Ti9Ga3C3N7 (P2/m)
functional: ML-r2SCAN meta-GGA
remark: without LO-TO splitting
highest zone-center phonon frequency: 747 cm⁻¹

monoclinic ThTe3 (thorium tritelluride) (#11), neutral point defect Vac_Th, under thorium-rich conditions
functional: ML-r²SCAN+rVV10
formation energy: 6.72 eV